crystal, functional, remark, ΔE_c (insulator relative to the semiconductor) [eV]
a-Pr2O3/SiGe stack, ML-r²SCAN with hybrid band edges, a learned potential made the glass; this method failed a lab check; 4f levels left out, 1.95
a-In0.7Lu0.3O0.91N0.39/Si3Ge stack, ML-r²SCAN with hybrid band edges, a learned potential made the glass; this method failed a lab check, -0.67
a-In2O3/Si stack, "ML-r²SCAN with hybrid band edges, after melting in r²SCAN", this method failed a lab check, -1.58
a-Sr0.7Ti0.3O1.3/Si stack, ML-r²SCAN with hybrid band edges, a learned potential made the glass; this method failed a lab check, 1.35